| Compound | Space group | Method | Modulus of rigidity [GPa] |
|---|---|---|---|
| Hf2Ta3Re4N10 | Pbam | ML-DFT-r2SCAN | 182 |
| cubic AlZr$_{5}$N$_{8}$ | F-43m | ML-DFT-PBEsol | 74 |